formula; symmetry; system; method; activation energy for migration [eV]
Hg2PdO4; P4122; Hg diffusion via vacancies, ion charge: 2, path: the easiest; ML-r2SCAN on a learned potential's paths; 0.62
ScTiNbB6; R3m; B diffusion via vacancies, path: the easiest; ML-r2SCAN on a learned potential's paths; 2.02
CuMnIrO6; P-1; O diffusing interstitially, path: the easiest; ML-r2SCAN+U on a learned potential's paths; 0.81
Ca3GeSe4; Pmm2; Ca diffusion via vacancies, ion charge: 2, path: the easiest; ML-r2SCAN+rVV10 on a learned potential's paths; 1.30